Surrogate-model predictions

Formula; Functional; Work of separation [J/m²]
P21/m In6S7(001) on P-3m1 SrMg2N2(10-11); ML-estimated r2SCAN+rVV10; 0.5